Machine-learning estimates, not calculations

{"compound": "h-BN", "space_group": "P63/mmc", "system": "Al on B's site next to Ca on B's site", "method": "ML-HSE06 hybrid DFT", "Eb (energy cost of separating the pair) for Al_{B}^{0} + Ca_{B}^{0} ⇌ (Al_{B}–Ca_{B})^{0} [eV]": 0.72}
{"compound": "monoclinic ordered Hf0.5Zr0.5O2", "space_group": "Pc", "system": "(S_{O}–Sc_{Hf}) defect complex, ordered arrangement of the alloy atoms", "method": "ML-estimated HSE06 hybrid DFT", "Eb (energy cost of separating the pair) for S_{O}^{6+} + Sc_{Hf}^{1+} ⇌ (S_{O}–Sc_{Hf})^{7+} [eV]": 2}
{"compound": "monoclinic HfO2", "space_group": "P2_1/c", "system": "(Be_{i}–H_{i}) defect complex", "method": "ML-predicted HSE06 hybrid DFT", "Eb (energy cost of separating the pair) for neutral pair from neutral constituents [eV]": 2.22}
{"compound": "anatase O2Ti", "space_group": "I4_1/amd", "system": "(Cl_{O}–C_{i}) defect complex", "method": "ML-estimated HSE06 hybrid DFT", "Eb (energy cost of separating the pair) for Cl_{O}^{1+} + C_{i}^{4+} ⇌ (Cl_{O}–C_{i})^{5+} [eV]": -0.39}
{"compound": "α-quartz O2Si", "system": "(As_{O}–Cu_{i}) defect complex", "method": "estimated HSE06 hybrid DFT", "Eb (energy cost of separating the pair) for EF = Ev + Eg/2 [eV]": 2.04}
{"compound": "wurtzite GaN", "space_group": "P63mc", "system": "Nb on Ga's site next to Zn on Ga's site", "method": "ML-HSE06 hybrid DFT", "Eb (energy cost of separating the pair) for neutral pair from neutral constituents [eV]": 3.01}
{"compound": "wurtzite AlN", "space_group": "P63mc", "system": "La on Al's site next to Mn on Al's site", "method": "ML-predicted HSE06 hybrid DFT", "Eb (energy cost of separating the pair) for neutral pair from neutral constituents [eV]": 0.36}
{"compound": "diamond cubic Si", "space_group": "Fd-3m", "system": "(B_{Si}–Na_{Si}) defect complex", "method": "ML-HSE06 hybrid DFT", "Eb (energy cost of separating the pair) for neutral pair from neutral constituents [eV]": 1.22}